Calculated results with some random noise added

cubic Y2O3 [Ia-3], Si on Y's site next to a vacancy of Y / approximate HSE06 / binding energy (positive if they attract) (Si_Y(+1) + v_Y(-3) → Si_Y–v_Y(-2)): 1.35 eV
C [Fd-3m], Be on C's site next to P on C's site / approximate HSE06 / binding energy (positive if they attract) (Be_C(-1) + P_C(+1) → Be_C–P_C(0)): 1.62 eV